Surrogate-model predictions for real and hypothetical materials (not calculations)

formula	symmetry	case	theory	result
Ti3NbIn2	Cmmm	-	ML-DFT (r2SCAN)	R(633 nm) 56.3 %
Ni<sub>5</sub>Ag<sub>2</sub>Sr	Immm, No. 71	-	ML-DFT (r2SCAN)	α<sub>s</sub> (opaque sample) 36.0 %
ZnCdPdF6	P-31c	(10-10) surface	ML-r²SCAN+U	E − E<sub>VBM</sub> of occupied surface states 0.323 eV
Mg<sub>3</sub>W	C2/m, No. 12	-	ML-DFT (r2SCAN)	Im ε<sub>inter</sub> at ħω = 1 eV 32.4